Calculated results with some random noise added

Within approximate DFT-HSE06, a nitrogen substitutional on oxygen complexed with an aluminum substitutional on germanium in rutile GeO2 (P42/mnm, no. 136) is found to have an E_bind (Al_Ge[-] + N_O[-] -> (Al_Ge–N_O)[2-], positive = bound) of -1.08 eV.
Substitutional zinc complexed with substitutional tellurium in diamond cubic Si was studied in approximate DFT-HSE06, where its E_bind (Te_Si[2+] + Zn_Si[-] -> (Te_Si–Zn_Si)[+], positive = bound) equals 1.96 eV.
Within approximate DFT-HSE06, Mg on Hf's site next to interstitial H in HfO2 (Pca21) (remark: the host may rearrange around Mg_Hf–H_i(+2); a lower state of Mg_Hf–H_i(+2) may be missing; the host may rearrange around Mg_Hf(+1)) is found to have an E_bind (Fermi level at the host's own trapped hole's level, positive = bound) of 0.69 eV.
A vacant arsenic site complexed with a carbon substitutional on arsenic in zincblende AlAs was studied in approximate DFT-HSE06, where its E_bind (C_As[-] + Va_As[3+] -> (C_As–Va_As)[2+], positive = bound) equals 1.19 eV.
Fluorine at an interstitial site complexed with a strontium substitutional on zirconium in m-ZrO2 was studied in approximate DFT-HSE06 (remark: Sr_Zr–F_i can rearrange into a lower defect; F_i can rearrange into a lower defect), where its E_bind (Fermi energy at the conduction band edge, positive = bound) equals 0.63 eV.
Within approximate DFT-HSE06, a titanium substitutional on silicon complexed with a gallium substitutional on silicon in 4H-SiC (P63mc, no. 186) is found to have an E_bind (neutral defects, positive = bound) of -0.11 eV.
A tin substitutional on gallium complexed with an arsenic antisite on the gallium site in zincblende GaAs (F-43m, no. 216) was studied in approximate DFT-HSE06, where its E_bind (As_Ga[0] + Sn_Ga[+] + e⁻ -> (As_Ga–Sn_Ga)[0], positive = bound) equals 0.23 eV.
Within approximate DFT-HSE06, hydrogen at an interstitial site complexed with a hafnium substitutional on aluminum in α-Al2O3 (R-3c, no. 167) is found to have an E_bind (Hf_Al[+] + H_i[+] -> (Hf_Al–H_i)[2+], positive = bound) of 0.18 eV.
Within approximate DFT-HSE06, a vacant aluminum site complexed with a calcium substitutional on aluminum in 2H-AlN (remark: Ca_Al–v_Al(+1) can rearrange into a lower defect; the host may rearrange around Ca_Al–v_Al(+1); Ca_Al–v_Al can rearrange into a lower defect; v_Al can rearrange into a lower defect) is found to have an E_bind (Ca_Al[0] + Va_Al[+] -> (Ca_Al–Va_Al)[+], positive = bound) of 2.1 eV.
Al on Ga's site next to F on O's site in InGaZnO4 (P2/m) (an ordered alloy) was studied in approximate DFT-HSE06, where its E_bind (Fermi energy at the valence band edge, positive = bound) equals 0.21 eV.
Within approximate DFT-HSE06, hydrogen at an interstitial site complexed with substitutional carbon in Ge-I is found to have an E_bind (neutral defects, positive = bound) of 1.72 eV.
Within approximate DFT-HSE06, hydrogen at an interstitial site complexed with a carbon substitutional on boron in h-BN is found to have an E_bind (Fermi energy at mid-gap, positive = bound) of 2.22 eV.
Within approximate DFT-HSE06, a hafnium substitutional on gallium complexed with an aluminum substitutional on gallium in β-Ga2O3 (C2/m, no. 12) is found to have an E_bind (Al_Ga[0] + Hf_Ga[+] -> (Al_Ga–Hf_Ga)[+], positive = bound) of 0.13 eV.
An yttrium substitutional on lanthanum complexed with a germanium substitutional on lanthanum in hexagonal La2O3 (P-3m1, no. 164) was studied in approximate DFT-HSE06, where its E_bind (neutral defects, positive = bound) equals 0.5 eV.
Hydrogen at an interstitial site complexed with a fluorine substitutional on oxygen in alpha-quartz SiO2 (P3221, no. 154) was studied in approximate DFT-HSE06, where its E_bind (Fermi energy at the valence band edge, positive = bound) equals -0.59 eV.
Within approximate DFT-HSE06, an iron substitutional on gallium complexed with an aluminum substitutional on gallium in alpha-GaN is found to have an E_bind (Fermi energy at the valence band edge, positive = bound) of -0.35 eV.
A gallium antisite on the antimony site complexed with a gallium antisite on the antimony site in cubic GaSb was studied in approximate DFT-HSE06 (remark: Ga_Sb(-1) may not be converged), where its E_bind (Ga_Sb[-] + Ga_Sb[-] -> (Ga_Sb–Ga_Sb)[2-], positive = bound) equals 0.29 eV.
A tin substitutional on indium complexed with a sulfur substitutional on arsenic in CuAu-I ordered InGaAs2 (ordered alloy structure) was studied in approximate DFT-HSE06, where its E_bind (S_As[+] + Sn_In[+] -> (S_As–Sn_In)[2+], positive = bound) equals -0.2 eV.
Within approximate DFT-HSE06, a vacant silicon site complexed with an oxygen antisite on the nitrogen site in Si2N2O (Cmc21, no. 36) (remark: O_N–v_Si can rearrange into a lower defect; v_Si can rearrange into a lower defect) is found to have an E_bind (neutral defects, positive = bound) of 4.91 eV.
A molybdenum substitutional on tungsten complexed with a carbon substitutional on sulfur in 2H-WS2 (P63/mmc, no. 194) was studied in approximate DFT-HSE06, where its E_bind (C_S[2-] + Mo_W[0] -> (C_S–Mo_W)[2-], positive = bound) equals -0.19 eV.
Hydrogen at an interstitial site complexed with a vacant nitrogen site in β-Si3N4 was studied in approximate DFT-HSE06, where its E_bind (Va_N[2-] + H_i[-] -> (Va_N–H_i)[3-], positive = bound) equals 0.53 eV.
Within approximate DFT-HSE06, a zinc–oxygen divacancy in wurtzite ZnO (P63mc, no. 186) is found to have an E_bind (neutral defects, positive = bound) of 4.44 eV.
Within approximate DFT-HSE06, a vacancy of Si next to interstitial H in ZrSiO4 (I41/amd) (remark: the host may rearrange around v_Si–H_i(0); v_Si(0) can rearrange into a lower defect; the host may rearrange around v_Si(0); v_Si can rearrange into a lower defect) is found to have an E_bind (neutral defects, positive = bound) of 5.64 eV.